Surrogate-model predictions

## diamond (C), Bi substituting for C as a nearest neighbour of Si occupying one C site
ML-HSE06 results
remark: shallow levels aren't counted
transition level above valence band (+2/+1): 0.1 eV

## cubic In2O3, Ag substituting for In and Ge occupying one In site on neighbouring sites
surrogate HSE06 results
remark: shallow levels aren't counted
E_C − ε(+1/0): 1.74 eV

## polar orthorhombic HfO2 (Pca21), Al on Hf's site next to a vacancy of Hf
ML-predicted HSE06 results
remark: shallow levels aren't counted
CBM-referenced depth of ε(-3/-5): 3.84 eV

## wurtzite GaN, La at a Ga site next to a Ga vacancy
ML-predicted HSE06 results
binding energy for La_Ga(0) + v_Ga(+1) → La_Ga–v_Ga(+1): 1.52 eV